## AgBaBiSeO6 (F-43m), (110)-oriented surface
ML-r²SCAN+rVV10 results
ionisation energy: 5.46 eV

## a-Ta0.38Te0.35S0.15P0.12
ML-r2SCAN results
remark: a learned potential made the glass
static dielectric constant: 20.2

## Rb6Ti4Ga4Te5P5 (P2), (100) surface
ML-r²SCAN+rVV10 results
electron work function: 2.68 eV

## MnZr2N3 (P-3m1), V_N^0 defect, N-rich
ML-r2SCAN results
ΔE_f: 2.18 eV

## aluminum(100) on lanthanum bromide (10-11)
ML-r²SCAN+rVV10 with HSE06 band edges results
remark: this method failed a lab check
n-type Schottky barrier height: 1.29 eV

## a-Hf0.6Ga0.4O1.1N0.47–ML molybdenum ditelluride interface
ML-r²SCAN with hybrid band edges results
remark: a learned potential made the glass; this method failed a lab check
conduction-edge offset (barrier for electrons): 1.17 eV

## La2Mg15Al2 (R-3m), (0001)-oriented surface
ML-r2SCAN results
surface energy: 0.84 J m-2

## film of AuZn(110) on indium monosulfide (100)
ML-r²SCAN+rVV10 results
remark: this method failed a lab check
ideal work of separation (W_sep): 0.75 J m-2

## a-InSnZnOx (In:Sn:Zn = 63:22:15)
ML-r²SCAN+rVV10 results
remark: a learned potential made the glass
density: 6.69 g/cc

## Rb2Mg3S4 (Fmmm)
ML-r2SCAN results
shear modulus: 13.3 GPa

## Ga2S5 (C2/m)
ML-r2SCAN results
high-frequency dielectric constant ε_∞ (r2SCAN): 6.34

## C (P63/mmc), dilute O solute on C's site
ML-r²SCAN+rVV10 results
enthalpy of dissolution of the solute from its elemental form: 3.23 eV

## tungsten(110)/scandium disilicate (110) (thortveitite type) stack
ML-r²SCAN+rVV10 results
remark: this method failed a lab check
separation work: 1.36 J m-2

## ZnS (F-43m), O on S's site, in the growth that favours it most
ML-r²SCAN+rVV10 with HSE06 band edges results
remark: further charges may be stable
defect formation energy with E_F halfway between the VBM and CBM: 0.70 eV

## Cd2VO4 (Pbam), (111)-oriented surface, from the bulk band edges
ML-r²SCAN+U results
ionisation energy: 4.98 eV

## FrLiAmO3 (Cmcm)
ML-r2SCAN results
shear modulus: 28.4 GPa

## KI (potassium iodide) (Pm-3m), (100)-oriented surface, from the bulk band edges
ML-HSE06 results
ionisation energy: 6.03 eV

## Pmc21 ScAlN2(110) [wurtzite (10-10)] on I4/mmm Ba4As2O(001)
ML-r²SCAN+rVV10 results
remark: this method failed a lab check
ideal work of separation (W_sep): 1.07 J m-2

## Pr2Zn3 (Cmcm), (010) surface
ML-RPBE results
E_ads(N) from RPBE: -1.25 eV

## AlAs0.5625Sb0.4375/Hg0.4375Zn0.25Mg0.3125Se on MgS0.3125Se0.6875(001)
ML-HSE06+SOC results
remark: this method failed a lab check
valence-band offset (AlAs0.5625Sb0.4375 minus Hg0.4375Zn0.25Mg0.3125Se): 0.81 eV

## ML gallium(II) sulfide/zinc(0001) interface
ML-r²SCAN+rVV10 with HSE06 band edges results
remark: this method failed a lab check
n-type Schottky barrier height: 0.64 eV

## Sr2BiScO6 (P21/c), (100)-oriented surface
ML-r2SCAN results
surface energy: 1.24 J m-2

## ZnInAsTe (Pmn21), V_Zn^0 defect, Zn-rich
ML-r2SCAN results
ΔE_f: 2.35 eV

## a-Si0.62Ba0.21La0.17O1.7
ML-r²SCAN+rVV10 results
remark: a learned potential made the glass
tensile modulus: 62 GPa